According to ML-r2SCAN meta-GGA, trigonal Pd3Pt4Au2 (P3m1) has an E_f of -0.01 eV per atom.